Estimated by a model fitted to DFT

[surrogate HSE06] diamond cubic Si [Fd-3m], In at a Si site paired with a N atom at an interstitial site: neutral complex dissociation energy = 1.45 eV
[surrogate HSE06] beta-Ga2O3 [C2/m], 1NN complex of substitutional C on the O site with F at an interstitial site: binding energy with pair and constituents neutral = 2.06 eV
[surrogate HSE06] monoclinic HfO2, F_i-Na_i complex (remark: shallow levels aren't counted): +1/0 level relative to the VBM = 1.06 eV
[estimated r2SCAN] AlAs [F-43m], C_As with a neighbouring V_As in the -2 charge state, zinc-blende: activation energy for migration = 2.56 eV
[estimated r2SCAN] GeO2 [P42/mnm], migration of interstitial S, rutile, charge -2: hopping barrier for long-range diffusion = 0.74 eV
[ML-HSE06] beta-Si3N4, Mn on Si's site next to interstitial Na: E_B (neutral) = 4.19 eV
[estimated HSE06] rutile SnO2, Si occupying one Sn site and Mg occupying one Sn site on neighbouring sites (remark: shallow levels aren't counted): distance of the +1/0 level below the conduction band = 2.2 eV
[surrogate r2SCAN] WSe2 [P63/mmc], mobile interstitial As with charge -1, bulk 2H: activation energy for migration = 1.13 eV
[surrogate HSE06] wurtzite GaN, H at an interstitial site and an extra Ni atom between lattice sites on neighbouring sites (remark: shallow levels aren't counted): CBM-referenced depth of ε(+1/-1) = 0.38 eV
[ML-HSE06] 2H-MoS2, N at a S site beside La on the Mo site (remark: shallow levels aren't counted): 0/-1 transition level relative to the CBM (downward) = 0.84 eV
[ML-predicted HSE06] rhombohedral LaAlO3 [R-3c], C on La's site next to Sr on La's site (remark: shallow levels aren't counted): position of the +3/+2 level above the VBM = 0.15 eV
[ML-predicted HSE06] fluorite CaF2, Ni on the Ca sublattice directly beside an extra F atom between lattice sites (remark: shallow levels aren't counted): distance of the 0/-1 level below the conduction band = 7.16 eV
[ML-predicted HSE06] α-Al2O3, Mg at a site normally held by Al in the first coordination shell of substitutional Sn on the Al site: binding energy of the pair in charge state +1 = 0.15 eV
[ML-HSE06] 4H-SiC, complex of beryllium at a silicon site and a Ge_C substitution: binding energy in the neutral charge state = 2.21 eV
[surrogate HSE06] diamond, nearest-neighbour configuration of Al on the C sublattice and the Fe_i defect (remark: shallow levels aren't counted): transition level above valence band (+1/0) = 2.08 eV
[ML-HSE06] rock-salt MgO, Se substituting for O in the first coordination shell of K substituting for Mg: binding energy of the pair in charge state +4 = 2.03 eV